{"compound": "Mg₂Sc₂HgTe₂S₄", "space_group": "I-42d, no. 122", "method": "ML-r2SCAN and r2SCAN+rVV10", "static εr": 13.3}
{"compound": "NiPtF₆", "space_group": "P-1, no. 2", "method": "ML-r2SCAN and HSE06", "static εr": 4.77}
{"compound": "K₂CdSiS₄", "space_group": "C2, no. 5", "method": "ML-r2SCAN and r2SCAN+rVV10", "static εr": 8.3}
{"compound": "La₃Er₅O₁₂", "space_group": "Imm2, no. 44", "method": "ML-r2SCAN and HSE06", "static εr": 14.2}
{"compound": "GdPdSbO6", "space_group": "Pnnm", "method": "ML-r2SCAN and HSE06", "static εr": 13.1}
{"compound": "NdSiBO₅", "space_group": "P2₁/c, no. 14", "method": "ML-r²SCAN", "static εr": 10.0}
{"compound": "ordered ZrSc₀.₅Al₀.₅N₂Cl", "space_group": "P3m1, no. 156", "method": "ML-r2SCAN and r2SCAN+rVV10", "static εr": 15.2}
{"compound": "Cs2ScAlO4", "space_group": "P-3m1", "method": "ML-r²SCAN", "static εr": 14.9}
{"compound": "Pb₂PdBr₆", "space_group": "P2₁/c, no. 14", "method": "ML-r2SCAN and r2SCAN+rVV10", "static εr": 24.7}
{"compound": "Sc₂Zr₂O₇", "space_group": "Fd-3m, no. 227", "method": "ML-r²SCAN", "static εr": 66}
{"compound": "CaAuF6", "space_group": "P-1", "method": "ML-r2SCAN+U and HSE06", "static εr": 7.4}
{"compound": "V2OC2", "space_group": "P1", "method": "ML-HSE", "static εr": 26.9}
{"compound": "LuSc₂₂MoSe₂₄S₂₄", "space_group": "P1, no. 1", "method": "ML-r2SCAN, with PBEsol+U's ε∞", "static εr": 20.3}
{"compound": "Cs3Mg12ZnHgAs13", "space_group": "P-1", "method": "ML-r2SCAN and r2SCAN+rVV10", "static εr": 13.7}
{"compound": "Al₄BiAs₃", "space_group": "P-43m, no. 215", "method": "ML-r²SCAN", "static εr": 11.8}
{"compound": "Na₂Sb₂PdF₁₂", "space_group": "P6₃mc, no. 186", "method": "ML-r2SCAN0", "static εr": 5.64}
{"compound": "K2Se", "space_group": "Fm-3m", "method": "ML-r2SCAN and r2SCAN+rVV10", "static εr": 5.31}
{"compound": "La3Si6N11", "space_group": "P4bm", "method": "ML-r²SCAN", "static εr": 13.8}
{"compound": "RbDyS2", "space_group": "R-3m", "method": "ML-r2SCAN and r2SCAN+rVV10", "static εr": 11.0}
{"compound": "Sr₄N₂Se", "space_group": "Fd-3m, no. 227", "method": "ML-r2SCAN and r2SCAN+rVV10", "static εr": 13.1}
{"compound": "Mg3GeO5", "space_group": "P4/nmm", "method": "ML-r2SCANh", "static εr": 9.5}
{"compound": "CoHf₂O₅", "space_group": "Cmcm, no. 63", "method": "ML-r2SCAN+U and PBEsol+U", "static εr": 14.2}
{"compound": "Cs6Te4Mo2As4W", "space_group": "P-43m", "method": "ML-r²SCAN", "static εr": 8.4}
{"compound": "Sr₆Y₂Al₄O₁₅", "space_group": "Fdd2, no. 43", "method": "ML-r2SCAN0", "static εr": 14.8}